Values estimated by a neural network for known or invented materials:

SrCa2CrF8 (space group Pmmm) by ML-r²SCAN+U+rVV10 → net spin moment 0.313 μB/atom
Hf₃TiC₄ (space group Amm2, orthorhombic) by ML-r2SCAN → atomisation energy per atom 7.74 eV/atom
copper molybdate (CuMoO₄) (space group P2₁, monoclinic) by ML-r²SCAN+U → elastic stiffness C12 75 GPa
BaPt(SeO3)2 (space group C2/c) by ML-r²SCAN shifted to the HSE06 gap → direct contribution to the absorption coefficient at 589 nm 0.0 per μm